# ML estimates for possibly hypothetical materials (not first-principles results)

Compound  Method  Ec − EF at the interface [eV]
Sn (100)/LiGaO2 (100)  ML-r²SCAN+rVV10 with HSE06 band edges  1.6